Q: What does ML-r2SCAN+rVV10 give for a-Ge25As24Se12S39 (at.%) (remark: a learned potential made the glass)?
A: The density (d) is 3.59 g cm⁻³.

Task: estimate the ML-r2SCAN+rVV10 result for a-Hf14Si9As14Se63 (at.%) (remark: a learned potential made the glass).
Answer: density (d) 5.07 g cm⁻³